Estimates, from a fitted model

For each compound: ML-estimated mean atomic volume [Å³]; ML-estimated ΔH_f [eV per atom]
Cd2FeSbS5, 23 -0.55
Nd6TeO12, 14.8 -3.3
OSiAg2 (Fm-3m), 15.2 -0.61
V3H18Cu5S6N2O21, 10.2 -1.1
Si0.03NiIr0.97, 12.5 -0.01
BiC2OP9H6S, 16.7 -0.16
Cr2H8Se7N2, 16.4 -0.30
TlSnC2O4F, 16.5 -1.4